crystal, symmetry, case, theory, remark, result
Y2O2Se, P-3m1, "As on Se's site, in the growth that favours it most", ML-r²SCAN with HSE06 band edges, further charges may be stable, "formation energy (charge 0, Fermi level at VBM) 0.90 eV"
Rb6Li3Cu3H4F8, Fddd, -, ML-HSE06, -, predicted minimum vertical gap between the valence and conduction bands 3.47 eV
KHC3Bi2, P21/c, -, ML-r2SCAN, -, B/G 1.90
Ga4Ti3, "Immm, no. 71", -, ML-r2SCAN, -, average speed of sound 3.88 km s⁻¹
orthorhombic YCuS2(101)/orthorhombic CaZrO3(100), -, -, ML-r²SCAN+rVV10, -, dipole-induced potential shift at the interface 1.00 eV
Ag3In2Pd9Pt6, "P-4m2, no. 115", -, ML-r2SCAN, -, smallest intraband plasma frequency 3.69 eV
Al31Cu9EuSc7, "Fm-3m, no. 225", -, ML-r2SCAN, -, spectral position of the reflectivity minimum 553 nm
CrGe7H5O5Rb, "P-1, no. 2", -, ML-r²SCAN+rVV10, -, predicted volume deformation potential of the band gap aV 1.37 eV